Machine-learning estimates, not calculations

ML-DFT (r2SCAN) gives Ge migration by the interstitial mechanism in ZnSe (space group F-43m) (zinc-blende, charge +2) a migration barrier of 0.87 eV.
surrogate hybrid DFT (HSE06) predicts that Ni_Hf–Al_Hf in m-HfO2 (remark: shallow levels aren't counted) has a transition level ε(+1/0) measured from the VBM of 0.6 eV.